ML estimates for materials that may not exist (not calculations)

ML-r2SCAN+rVV10 with HSE06 band edges run on orthorhombic MgTe₂O₅(010)/cubic LiI(100) interface finished: ΔEv (MgTe₂O₅ relative to LiI) = -0.62 eV
ML-r2SCAN+rVV10 with HSE06 band edges run on monoclinic Ga₂O₃(100)/cubic ZrO₂(110) interface finished: ΔEv (Ga₂O₃ relative to ZrO₂) = -0.54 eV
ML-r2SCAN+rVV10 with HSE06 band edges run on tetragonal SnO(001)/orthorhombic TlF(100) interface finished: ΔEv (SnO relative to TlF) = 1.82 eV
ML-r2SCAN+rVV10 with HSE06 band edges run on P21/m HfS3(001) on Fm-3m CrN(100) finished: ΔEv (HfS₃ relative to CrN) = -0.83 eV
ML-r2SCAN+rVV10 with HSE06 band edges run on Cs₃TmO(110) [Pm3̄m]/rosiaite-type PbSb₂O₆(101̄2) interface (remark: 4f levels left out) finished: ΔEv (Cs₃TmO relative to PbSb₂O₆) = 2.51 eV
ML-r2SCAN+rVV10 with HSE06 band edges run on cubic BaZrO₃(110)/trigonal Sm₂O₂S(0001) interface (remark: 4f levels left out) finished: ΔEv (BaZrO₃ relative to Sm₂O₂S) = -1.26 eV
ML-r2SCAN+rVV10 with HSE06 band edges run on cubic RuSi(110)/tetragonal ZnGeP₂(110) interface finished: ΔEv (RuSi relative to ZnGeP₂) = 0.60 eV
ML-r2SCAN+rVV10 with HSE06 band edges run on P63cm GdInO3(11-20) on F-43m ZnTe(110) (remark: 4f levels left out) finished: ΔEv (GdInO₃ relative to ZnTe) = -2.24 eV